Estimated by a model fitted to DFT

| crystal | symmetry | case | functional | result |
|---|---|---|---|---|
| 2H-MoS2 | P63/mmc | Ga on Mo's site next to interstitial H | estimated HSE06 | binding energy at E_F = mid-gap 1.37 eV |
| rock-salt MgO | - | Li_Mg-P_O complex | surrogate HSE06 | binding energy for E_F pinned at mid-gap 0.04 eV |
| α-quartz SiO2 | - | complex of a F_O substitution and an Y_Si substitution | estimated HSE06 | binding energy (positive if they attract) (F_O(-1) + Y_Si(-1) → F_O–Y_Si(-2)) 0.12 eV |
| wurtzite GaN | - | complex of one Mo atom in place of a host Ga atom and an interstitial Ni atom at nearest-neighbour separation | estimated HSE06 | association energy for Mo_Ga(+2) + Ni_i(+1) → Mo_Ga–Ni_i(+3) -0.66 eV |